ML-DFT-r2SCAN gives KCH3 in Pnma a longitudinal sound speed of 4.16 km/s.